Predictions of a model fitted to DFT for known or invented materials

[ML-r2SCAN+rVV10 with HSE06 band edges] monolayer BiOI on Sc(0001) (remark: this method failed a lab check): φ_Bn = -0.8 eV
[ML-r2SCAN+rVV10 with HSE06 band edges] 1L-α-In₂Se₃ (octahedral In down)/Re (0001) (remark: this method failed a lab check): φ_Bn = -0.2 eV
[ML-r2SCAN+rVV10 with HSE06 band edges] monolayer SnSe on 1T-TaS2 (remark: this method failed a lab check): φ_Bn = 1.5 eV
[ML-r2SCAN+rVV10 with HSE06 band edges] 1L-SnS/Ti (0001) (remark: this method failed a lab check): φ_Bn = 1.1 eV
[ML-r2SCAN+rVV10 with HSE06 band edges] monolayer phosphorene on Cd(0001) (remark: this method failed a lab check): φ_Bn = 0.3 eV
[ML-r2SCAN+rVV10 with HSE06 band edges] 1L-WSSe (S side down)/Fe (100) (remark: this method failed a lab check): φ_Bn = 0.4 eV
[ML-r2SCAN+rVV10 with HSE06 band edges] 1L-BiOI/Ir (110) (remark: this method failed a lab check): φ_Bn = -0.4 eV
[ML-r2SCAN+rVV10 with HSE06 band edges] 1L-WSSe (Se side down)/Au (100) (remark: this method failed a lab check): φ_Bn = 1.1 eV
[ML-r2SCAN+rVV10 with HSE06 band edges] 1L-phosphorene/RuAl (110) (remark: this method failed a lab check): φ_Bn = 0.4 eV
[ML-r2SCAN+rVV10 with HSE06 band edges] monolayer GeS on graphite (remark: this method failed a lab check): φ_Bn = 1.5 eV
[ML-r2SCAN+rVV10 with HSE06 band edges] 1L-InSe/Mo (110) (remark: this method failed a lab check): φ_Bn = 1.0 eV
[ML-r2SCAN+rVV10 with HSE06 band edges] monolayer PbI2 on In(001) (remark: this method failed a lab check): φ_Bn = -0.2 eV
[ML-r2SCAN+rVV10 with HSE06 band edges] 1L-ZrS₂/CoSi₂ (110) (remark: this method failed a lab check): φ_Bn = 0.4 eV
[ML-r2SCAN+rVV10 with HSE06 band edges] 1L-MoSi₂N₄/Co (0001) (remark: this method failed a lab check): φ_Bn = 0.4 eV
[ML-r2SCAN+rVV10 with HSE06 band edges] 1L-ZrSe₂/Rh (100) (remark: this method failed a lab check): φ_Bn = 0.4 eV
[ML-r2SCAN+rVV10 with HSE06 band edges] 1L-TiS₃/NiSi₂ (110) (remark: this method failed a lab check): φ_Bn = 0.2 eV